Approximate values: calculated results with some random noise added.

Approximate r2SCAN (VASP, relaxed) puts the change in n-type Schottky barrier height for the B-for-Si substitution at plane 3, site 1 (4-fold coordinated by Si) in a-Ni0.50Si0.50-on-Si contact sample 1 at 0.40 eV.
If approximate r2SCAN (VASP, unrelaxed, cells: 2) is used for the B-doped a-Ti0.50Si0.50/Si contact (wide-cell sample 1, dopant on Si site 1 in plane 4, with 4 Si neighbors), the resulting energy of segregation from the bulk is -0.82 eV.
If approximate r2SCAN is used for the sulfur–vacancy pair moving on the oxygen sublattice in polar orthorhombic hafnium oxide (Pca2_1, doubly positive), the resulting migration barrier along [0 0 1] is about 1.4 eV.
For Y on Hf's site next to a vacancy of O in monoclinic HfO2 (P21/c), we find the approximate HSE06 E_bind for Y_Hf⁻ + V_O⁻ -> (Y_Hf-V_O)²⁻ (> 0 is attractive) to be about -0.2 eV.
According to approximate r2SCAN, the impurity energy at the interface relative to the Si interior for interstitial Cu at the Ge/Si(001) interface (1.69×10¹⁴ per cm²) (remark: another sort of site lies lower) equals 0.07 eV.
Approximate r2SCAN+rVV10 unrelaxed work of separation W_sep for As(01-12)/MoSSe monolayer (Se side down): 0.9 J m⁻².
Evaluating the Ec(CdTe) - Ec(ScPtSb) for CdTe(110)/ScPtSb(110) with approximate r2SCAN+rVV10 with HSE06 band edges gives -1.2 eV.
The approximate r2SCAN prediction for the energy with respect to the main interfacial site when substituting for nitrogen in the fourth atomic layer of GaN of substitutional O on the N site at the AlN/GaN(0001) interface (2.85×10¹⁴ per cm²) is about 0.06 eV.
The charge-state transition level (0/-) referenced to the VBM for V_Al in aluminum nitride (remark: v_Al can rearrange into a lower defect), according to approximate r2SCAN, is 2.01 eV.
For the E_bind for neutral defects (> 0 is attractive) of the B_C-O_C associate in 4H-silicon carbide, approximate HSE06 yields about 2.55 eV.
In the case of interstitial magnesium diffusion in fluorite-type calcium fluoride (Fm-3m, doubly positive), the E_mig for 3D diffusion from approximate r2SCAN is about 1.43 eV.
